Predictions of a model fitted to DFT (not simulated directly):

## InSBr in Pmn21
ML-r²SCAN+rVV10 results
hole mass: 1.41 m_e

## monoclinic Sr2ZrSnN4 in P2/m
ML-r²SCAN results
hole mass: 0.70 m_e

## trigonal KBePaS4 in P3
ML-r²SCAN+rVV10 results
hole mass: 1.40 m_e

## tetragonal Cs2UOI5 in I4mm
ML-r²SCAN+U results
hole mass: 2.16 m_e

## orthorhombic Ga2Se5 in Pnn2
ML-r²SCAN+rVV10 results
hole mass: 1.25 m_e

## triclinic C14H15N3OS2 in P-1
ML-r²SCAN results
hole mass: 8.8 m_e

## triclinic CaNdNiTaO6 in P-1
ML-r²SCAN+U results
hole mass: 4.2 m_e

## monoclinic ordered SrSe0.2S0.8 in C2/m
ML-r²SCAN+rVV10 results
hole mass: 0.90 m_e

## trigonal Tl3Mg2MnF9 in P-3m1
ML-r²SCAN+U results
hole mass: 9.7 m_e

## monoclinic ordered Ba1.5Ca0.5PH in Cm
ML-r²SCAN+rVV10 results
hole mass: 1.79 m_e

## monoclinic KNa2V3Bi6O18 in Cc
ML-r²SCAN+rVV10 results
hole mass: 6.6 m_e

## rhombohedral sodium hexanitroiridate(III) (Na3Ir(NO2)6) in R-3m
ML-HSE06 with spin-orbit coupling where it matters, averaged at 300 K, over all directions results
mean hole mass in HSE06: 3.4 mₑ

## Na3VIn4Se7S3 in I-4
ML-r²SCAN+rVV10 results
hole mass: 2.25 m_e

## tetragonal CoTlInF6 in P42nm
ML-r²SCAN results
hole mass: 13.9 m_e

## monoclinic Sn3(PS4)2 in C2/c
ML-r²SCAN results
hole mass: 1.39 m_e

## triclinic Gd16ScAl15O47 in P1
ML-r²SCAN results
hole mass: 9.1 m_e

## rhombohedral LiBaAl9O15 in R-3
ML-r²SCAN results
hole mass: 4.3 m_e

## cubic Cu3MoO6 in I4132
ML-r²SCAN results
hole mass: 9.8 m_e

## triclinic C12H30N2O14 in P-1
ML-r²SCAN+rVV10 results
hole mass: 12.4 m_e

## monoclinic SrCd2Te2O7 in Pc
ML-r²SCAN results
hole mass: 3.16 m_e

## monoclinic Mg2CoNb2O8 in C2/c
ML-r²SCAN+U results
hole mass: 7.5 m_e

## rhombohedral thallium(III) fluoride (TlF3) in R-3c
ML-r²SCAN, averaged at 300 K, over all directions results
mean hole mass: 2.98 mₑ

## triclinic K2LiLa(BO3)2 in P-1
ML-r²SCAN results
hole mass: 4.7 m_e

## CaZnSnN2 in P21/m
ML-r²SCAN results
hole mass: 0.64 m_e